Rough figures, taken from calculations and perturbed at random

With approximate HSE06, we obtain for a nearest-neighbor pair of tin in place of one gallium atom and a nitrogen atom occupying an oxygen site in InGaZnO4 (space group P2/m) (an ordered alloy) (remark: the host may rearrange around N_O–Sn_Ga(+3)) a +3/+1 thermodynamic level (from VBM) of 0.69 eV.
Calculations on the complex formed by a H interstitial and Si-site vanadium in 4H-carborundum with approximate HSE06 hybrid DFT yield a (0/1-) CTL above the VBM of 2.81 eV.